Task: estimate the ML-DFT (r2SCAN) result for Al₄CaIrNi₂ (No. 123).
Answer: Poisson's ratio ν 0.26